Surrogate-model predictions

At the surrogate HSE level, the sulfur-yttrium pair (S(O)–Y(Hf)) in m-HfO2 (remark: shallow levels aren't counted) shows a transition level above valence band (-1/-2) of 5.67 eV.

At the estimated HSE level, the oxygen-titanium pair (O(Si)–Ti(Si)) in zinc-blende SiC shows a binding energy (positive if they attract) (between neutral defects) of 0.59 eV.

At the surrogate HSE level, C on Al's site next to interstitial K in α-Al2O3 [R-3c] shows a binding energy (positive if they attract) (between neutral defects) of 4.59 eV.

According to estimated r²SCAN, vacancy-mediated titanium diffusion on the silicon sublattice in diamond-cubic Si [#227] (charge state -1) has a migration barrier of 1.8 eV.

According to surrogate HSE, the chlorine-nitrogen pair (Cl(N)–N(i)) in wurtzite AlN (remark: shallow levels aren't counted) has a transition level above valence band (-1/-2) of 5.52 eV.